Estimated by a model fitted to DFT

Within estimated r2SCAN+rVV10, the Cu(100) (Fm-3m)/Ti6O(10-10) (P-31c) interface is found to have a work of separation of 3.53 J/m².
Within estimated r2SCAN+rVV10, Fm-3m YH2(111) on Fm-3m Cs2SnCl6(111) (remark: this method failed a lab check: work of separation) is found to have a work of separation of 1.68 J/m².
Within estimated r2SCAN+rVV10, Cu3Au(111) on TaSi2(0001) (C40 structure) (remark: this method has passed no lab check, and failed one on pairs that react) is found to have a work of separation of 3.4 J/m².
Within estimated r2SCAN+rVV10, the MnIr(112) (P4/mmm)/TlInS2(10-12) (P63/mmc) interface (remark: this method failed a lab check: work of separation) is found to have a work of separation of 2.05 J/m².